Machine-learning estimates for known or invented materials (not calculations)

compound & symmetry & method & frequency ω of the strongest infrared-active mode [cm⁻¹] \\
\hline
Ag$_4$RuO$_4$ & P4$_2$/n, #86 & ML-DFT-r2SCAN & 603 \\
Cu2ZnGeTe2S2 & Pmn21 & ML-DFT-r2SCAN & 302 \\
Ba$_3$Ga$_3$SbSi$_2$O$_{14}$ & P321, #150 & ML-DFT-r2SCAN & 815 \\
Tl$_3$Mn$_2$Cl$_2$F$_5$ & Cc, #9 & ML-r2SCAN+U and HSE06 & 271 \\
Na$_4$NiWO$_6$ & P2$_1$/c, #14 & ML-r2SCAN+U and HSE06 & 488 \\
Cs2Se2O7 & C2/c & ML-DFT-r2SCAN & 871 \\
Sr$_2$HfGe$_8$O$_{20}$ & I422, #97 & ML-DFT-r2SCAN & 762 \\
SrYbF$_5$ & C2/c, #15 & ML-DFT-r2SCAN & 309 \\
AgHg2BTe4 & Pmn21 & ML-DFT-r2SCAN & 508 \\
LaY2Sc3O9 & Pnma & ML-DFT-r2SCAN & 324 \\
La$_3$YSc$_2$O$_9$ & C2, #5 & ML-DFT-r2SCAN & 281 \\
K$_6$SeI$_4$ & P4/mnc, #128 & ML-r2SCAN+rVV10 and r2SCAN & 114 \\
LiCrMo$_2$O$_8$ & C2/c, #15 & ML-r2SCAN+U and HSE06 & 685 \\
Co2MoF9 & P-3m1 & ML-r2SCAN+U and HSE06 & 545 \\
TiSiSn$_2$O$_8$ & P2$_1$/c, #14 & ML-DFT-r2SCAN & 480 \\
Ba4SiSn3S12 & Pmm2 & ML-DFT-r2SCAN & 420 \\
CsTb$_2$YTi$_2$O$_{11}$ & P2/c, #13 & ML-DFT-r2SCAN & 499 \\
Y$_2$Al$_4$Bi$_2$Se$_9$O$_3$ & P2$_1$/c, #14 & ML-DFT-r2SCAN & 620 \\
KSr2IO6 & Fm-3m & ML-DFT-r2SCAN & 623 \\
RbNbSc$_2$O$_6$ & Cc, #9 & ML-DFT-r2SCAN & 407 \\
CeBi₃Te₃S₃ & R-3 & ML-r2SCAN+rVV10 and r2SCAN & 120 \\
CsGdCdSe$_3$ & Cmcm, #63 & ML-r2SCAN+rVV10 and HSE06 & 120 \\
CsCo(SeO$_3$)Br$_2$ & P$\bar{6}$m2, #187 & ML-r2SCAN+rVV10 and r2SCAN & 732 \\
CaLa9Mg2In3S21 & I-4m2 & ML-DFT-r2SCAN & 187 \\
Ca$_4$O$_3$S & I$\bar{4}$3m, #217 & ML-r2SCAN+rVV10 and r2SCAN & 314 \\
NaAlP$_4$O$_{12}$ & C2/c, #15 & ML-DFT-r2SCAN & 1015 \\
SnNbO4 & P21/c & ML-PBEsol+U & 372 \\
Ca$_2$Sc$_4$InAuS$_{10}$ & P3, #143 & ML-DFT-r2SCAN & 230 \\
ordered Ba$_{0.25}$Sr$_{0.5}$Ca$_{0.25}$CdF$_4$ & I$\bar{4}$, #82 & ML-DFT-r2SCAN & 243 \\
LiBa$_4$Sb$_3$O$_{12}$ & Im$\bar{3}$m, #229 & ML-DFT-r2SCAN & 279 \\
Gd$_2$O$_2$S & P$\bar{3}$m1, #164 & ML-DFT-r2SCAN & 315 \\
ordered Hg$_{0.5}$Cd$_{0.5}$Se & P3m1, #156 & ML-r2SCAN+rVV10 and r2SCAN & 147 \\